Output of a DFT surrogate (not calculations).

Formula  Space group  System  Method  Result
Rb₈Au₂O₃  C2/m  neutral Au vacancy, gold chemical potential at its upper limit  ML-r2SCAN+rVV10  E_f 0.65 eV
Ba₂Ag₃P₄  R32  -  ML-r2SCAN  formation energy -0.61 eV atom⁻¹